Y4HgTe2MoO16 in Pc; ML-r2SCAN; optical dielectric constant calculated with r2SCAN: 4.25
ordered CaSe0.25S0.75 in P2/c, #13; ML-HSE06; predicted bandgap: 3.25 eV